Estimates, from a fitted model

For each compound: ML-estimated thermal conductivity κ [W/(m K)]; ML-estimated θ_D [K]
Cr2LiTe4 | 2.01 194
Cs4In2Cu3Cl16 | 0.71 152
NdLaO3 | 2.18 381
SiAg8Se6 | 0.247 151
Cs2ReI6 | 0.55 96.5
NCl3 | 1.58 160
Mg0.7Ca0.3F2 | 5.9 537
CsRb3.5Ag1.5Te3 | 0.56 113
Ca2O (space group Pn-3m) | 78 339
Na2IrF6 | 2.30 279
HgAl1.977Cr0.023O4 | 4.23 398
SrSe3 | 1.16 215
Cs3Bi5O9 | 1.07 157
GeTeSe4 | 0.83 180
MgCdSi2As4 | 4.64 297
La0.15Te0.85PtAs | 3.08 250
Fe5Bi3O12 | 3.46 356
BPBi | 15.3 245
BrO2 | 3.15 200
Li2TiMoO6 | 2.84 521
LuBi0.12Ge1.88 | 11.9 264
K2BaHg2O4 | 1.17 186
Ba3Ce2O5Br2 | 1.55 253
BeAl1.96Cr0.04O4 | 25.2 1032
K2Hg3O4 (space group Fddd) | 1.49 169
BaLa2Te4 | 0.91 175
Ba5As3O12F | 1.72 323
GaGeTe3 | 1.04 181
Li2TiSeO5 | 1.71 469
NaTl2I3 | 0.283 109
Al2Dy6O19SiTa2 | 1.59 472
LiY0.94Sc0.06F4 | 5.1 428